Q: What does ML-r²SCAN+rVV10 give for triclinic N24H30Dy2O18P6 in P-1?
A: The ΔE(VB1–VB2) is 0.10 eV.

Q: What does ML-r²SCAN+rVV10 give for tetragonal Cs2PbI2Br4 in I4/mmm?
A: The ΔE(VB1–VB2) is 0.01 eV.

Task: estimate the ML-DFT-r2SCAN result for orthorhombic Ba3Ca3Ti2O10 in Pnma.
Answer: ΔE(VB1–VB2) 0.00 eV

Q: What does ML-DFT-r2SCAN give for CdLaGa3OSe6 in P21?
A: The ΔE(VB1–VB2) is 0.01 eV.

Q: What does ML-r²SCAN+rVV10 give for ZrH6MgN2O10Re2 in P-1?
A: The ΔE(VB1–VB2) is 0.01 eV.

Task: estimate the ML-DFT-r2SCAN result for CsCa2NSe in P4/mmm.
Answer: ΔE(VB1–VB2) 0.00 eV

Task: estimate the ML-DFT-r2SCAN result for Sm7O5(SeO3)4Cl3 in P-1.
Answer: ΔE(VB1–VB2) 0.01 eV

Task: estimate the ML-DFT-r2SCAN result for monoclinic Ra2WO3F4 in Cc.
Answer: ΔE(VB1–VB2) 0.01 eV

Q: What does ML-DFT-r2SCAN give for rhombohedral KTaSiWO8 in R3?
A: The ΔE(VB1–VB2) is 0.01 eV.

Q: What does ML-DFT-r2SCAN give for DySc(CO3)2 in P-1?
A: The ΔE(VB1–VB2) is 0.29 eV.

Q: What does ML-DFT-r2SCAN give for Sr3Y2Si3O12 in Ia-3d?
A: The ΔE(VB1–VB2) is 0.00 eV.

Q: What does ML-r²SCAN+rVV10 give for monoclinic Be6ZnHgO8 in Cm?
A: The ΔE(VB1–VB2) is 0.27 eV.

Q: What does ML-DFT-r2SCAN give for Ca2NbN3 in C2/c?
A: The ΔE(VB1–VB2) is 0.15 eV.

Task: estimate the ML-r²SCAN+rVV10 result for Na3Br2Cl in R3m.
Answer: ΔE(VB1–VB2) 0.00 eV

Q: What does ML-r²SCAN+rVV10 give for Sr3AsBr3 in Pm-3m?
A: The ΔE(VB1–VB2) is 0.01 eV.

Task: estimate the ML-r²SCAN+rVV10 result for orthorhombic K3NaBr4 in Cmmm.
Answer: ΔE(VB1–VB2) 0.00 eV

Q: What does ML-DFT-r2SCAN give for orthorhombic Sm2SiO4Te in Pbcm?
A: The ΔE(VB1–VB2) is 0.00 eV.

Q: What does ML-r²SCAN+rVV10 give for orthorhombic Rb2CaBr4 in Pbam?
A: The ΔE(VB1–VB2) is 0.00 eV.

Q: What does ML-r²SCAN+rVV10 give for monoclinic B2H8Cl5Hg2N in P21/c?
A: The ΔE(VB1–VB2) is 0.00 eV.

Q: What does ML-r²SCAN+rVV10 give for rhombohedral LaIrBr4 in R-3m?
A: The ΔE(VB1–VB2) is 0.04 eV.

Task: estimate the ML-DFT-r2SCAN result for Ca2LaScCoRhO8 in Cmc21.
Answer: ΔE(VB1–VB2) 0.00 eV

Q: What does ML-r²SCAN+rVV10 give for tetragonal (PCl4)(PF6) in P4/n?
A: The ΔE(VB1–VB2) is 0.00 eV.

Task: estimate the ML-r²SCAN+rVV10 result for ScAg3Cl6 in R-3.
Answer: ΔE(VB1–VB2) 0.00 eV

Task: estimate the ML-DFT-r2SCAN result for orthorhombic Ba3Zr2O7 in Cmcm.
Answer: ΔE(VB1–VB2) 0.00 eV